glassy Sn₀.₅₂Zn₀.₂₄Ga₀.₂₄O₁.₆₄ / ML-r²SCAN+rVV10 (remark: a learned potential made the glass) / dens.: 6.16 g/cc
tetragonal Ba₂RaIn₂O₆ (I4/mmm, No. 139), (101) facet / ML-DFT-r2SCAN / ionisation energy: 4.35 eV
orthorhombic Be₄AsOTe (Cmcm, No. 63) / ML-r²SCAN+rVV10 / predicted band gap: 0.00 eV
La2NaIrO6 (R-3) / ML-DFT-r2SCAN / electron effective mass m*: 6.2 m_0
tetragonal SrRuSb (P4/nmm, No. 129) / ML-r²SCAN+rVV10 / incompressibility: 54 GPa
tetragonal ZnBe₃Se₄ (I4̄2m, No. 121), selenium-site nitrogen / an ML model of the study of a defect (r²SCAN+rVV10, against HSE06's band edges, with one trapped carrier's self-interaction removed) (remark: further charges may be stable) / formation energy of the defect with the Fermi level at mid-gap, under growth conditions that favour it: 1.34 eV
monoclinic Ca₈Zn₇BeO₁₆ (Cm, No. 8) / ML-DFT-HSE06 / ε∞: 3.56
rhombohedral NaAlS₂ (R3̄m, No. 166), (011̄2) facet, from the bulk band edges / ML-DFT-HSE06 / ionisation energy: 6.67 eV